Throughout this document, values are a machine-learned model's estimates of what the named functional would produce, not calculations or measurements. Some random noise has been added.

If you need the relaxed work of separation (impurity left on the energetically preferred surface) for CuAu (101) deposited over H impurities at 7.5e14 cm⁻² on Cu2O (111) (cuprite structure) (remark: this method failed a lab check: a work of adhesion's change between two substrates), ML-predicted r2SCAN+rVV10 gives 1.4 J m-2.
Going by ML-predicted HSE, the binding energy Eb for neutral defects (isolated defects minus complex) for the N_O–Zn_i pair in alpha-quartz SiO2 should be 5.6 eV.
Modelling a Li–Li defect pair (Li$_\text{Cu}$–Li$_\text{i}$) in cuprite cuprous oxide with ML-predicted HSE, one finds that the E$_b$ (neutral defects, positive = bound) is 1.32 eV.
Estimated interface segregation energy (referenced to the dopant inside the semiconductor, negative if the best interface site attracts it) for an extra Cu atom between lattice sites placed at the ErAs-on-Si (001) interface (remark: an idealized interface) (ML-predicted r²SCAN): -1.4 eV.
In the case of the defect in diamond-cubic Ge (Fd-3m) made by adding Ta at an interstitial site to a dopant-vacancy complex of composition Si3V (remark: all defects neutral), the interstitial-to-cluster binding energy from ML-predicted HSE is about 4.1 eV.
Q: What is the ML-predicted r²SCAN segregation energy (energy change on moving the dopant from inside the semiconductor to its most stable interface site) for the Be-on-Ge substitution where Ru meets Ge (001) (remark: an idealized interface)? A: -1.4 eV.
The short answer is that the ML-predicted HSE binding energy of the added interstitial for a cluster of three Te substituted next to a vacancy in silicon with Ag at an interstitial site attached (remark: all defects neutral) is 2.1 eV.
Entry for the Au (111)-on-HfO2 (-111) (baddeleyite structure) interface carrying F at an areal density of 10.3 nm^-2 (remark: this method failed a lab check: a work of adhesion's change between two substrates): ML-predicted r2SCAN+rVV10 work of separation after relaxation = 2.0 J m-2.
With the ML-predicted HSE functional, the binding energy (positive means attraction) for neutral defects for a defect pair of a Cu interstitial defect and a Li-for-Be substitution in wurtzite BeO (#186) works out to 7.74 eV.
Result for Pt incorporated on the Sn sublattice paired with Ru at an interstitial site (Pt_Sn–Ru_i) in α-tin(II) oxide, ML-predicted HSE level, E_bind (neutral defects, isolated defects minus complex): about 2.4 eV.
The ML-predicted HSE binding energy (positive if they attract) (between neutral defects) for a defect pair of a Nb substitutional and a Nb interstitial defect (Nb_Si–Nb_i) in diamond cubic elemental silicon (Fd-3m) is about 2.2 eV.
Going by ML-predicted r2SCAN+rVV10, the relaxed work of separation (cost per unit area of detaching the film, with the impurity on the more favourable face) for TiN (001) deposited over H impurities at 5.9e14 cm⁻² on TaN-terminated Ta2N (-12-11) (ε-Fe2N structure) (remark: this method has passed no lab check, and failed one on pairs that react) should be about 2.1 J m-2.
The table lists the ML-predicted HSE E_b for neutral defects (isolated defects minus complex) for a pair made of interstitial fluorine and a substitutional phosphorus impurity at the silicon site (F_i–P_Si) in sinoite (Si2N2O) as about 4.2 eV.
The relaxed separation work (lower of the values for leaving the impurity on the film or on the substrate) for the Sb (0001)-on-TiSi (210) (FeB structure) interface carrying 11.0 atoms/nm² of H (remark: this method has passed no lab check, and failed one on pairs that react), according to ML-predicted r2SCAN+rVV10, is 0.69 J m-2.
